Predictions of a model fitted to DFT

Within ML-r2SCAN meta-GGA, Al6 Cu3 Mn1 Y4 in P4̄m2 is found to have a predicted electronic band gap of 0.00 eV.
Within ML-r2SCAN meta-GGA, VMn2Rh in R32 is found to have a predicted electronic band gap of 0.00 eV.
Within ML-r2SCAN meta-GGA, F8 Li6 Sr1 in R3̄ is found to have a predicted electronic band gap of 7.71 eV.
In1 Rh1 Yb1 in Pmmm was studied in ML-r2SCAN meta-GGA, where its predicted electronic band gap equals 0.00 eV.